1. Th5CdGe4 (space group R3m), (11-20) surface: ML-r2SCAN+rVV10 specific surface energy 1.38 J/m²
2. Na (110) deposited on Mo-terminated CuAl2-structured Mo2B (001): ML-r2SCAN+rVV10 (remark: this method failed a lab check) work of interfacial separation per unit area 1.45 J/m²